Approximate values from a learned model

| Formula | Space group | Method | Interband ε2 (3 eV) |
|---|---|---|---|
| Hf3CuAu12 | P4/mmm | ML-r2SCAN | 13 |